Estimates from a network trained on simulations for possibly hypothetical materials (not first-principles results).

ML-r2SCAN+rVV10 run on amorphous Al41La31Hf19W9 oxide (remark: a learned potential made the glass) finished: ΔEf = -3.40 eV/atom
ML-r2SCAN meta-GGA run on amorphous Fe0.65Cu0.24C0.11 (remark: a learned potential made the glass) finished: ΔEf = 0.22 eV/atom